formula  space group  case  functional  ρc_v [MJ/(m³ K)]
Ba7Mo7O30  R-3  at 300 K  ML-r2SCAN+U  2.02